Formula; Space group; Functional; Remark; Result
Ca2Mg5C8O22F2; C2/m; ML-HSE06; -; predicted band gap Eg 7.0 eV
NiTl on amorphous ZrO2 with 7 O/nm² between them; -; ML-r²SCAN; "a learned potential made the glass; this method failed a lab check"; eWF 4.9 eV